Predictions of a model fitted to DFT (not simulated directly):

With ML-r2SCAN+rVV10 with HSE06 band edges, we obtain for the CuInSe₂(101) (I4̄2d)/SiO₂(101̄0) (P3₂21) interface a valence band offset ΔE_v (positive if lower in SiO₂) of 3.69 eV.
With ML-r2SCAN, we obtain for Ca₂YCr₂Rh₇ [Pm, no. 6] a plasma energy ħω_p of 2.81 eV.
With ML-r2SCAN, we obtain for Sc₆InP₂S₃ [C2/m, no. 12] an E_form of -1.69 eV per atom.
With ML-r2SCAN+rVV10 with HSE06 band edges, we obtain for an YMg(100) (Pm3̄m)/ZnSe(100) (F4̄3m) stack (remark: this method failed a lab check) an n-type Schottky barrier height of 0.84 eV.